{"formula": "Ti2MoSn", "sg": "P-3m1", "xc": "ML-r2SCAN", "states at the Fermi level [per eV per atom]": 0.52}